spinel Lu2CdSe4, (110) face, from the bulk band edges | ML-r²SCAN | valence band maximum below the vacuum level 5.84 eV
monoclinic copper(II) pyroarsenate (Cu2As2O7) (C2/c, no. 15), (100) face, from the bulk band edges | ML-r2SCAN+U | valence band maximum below the vacuum level 7.52 eV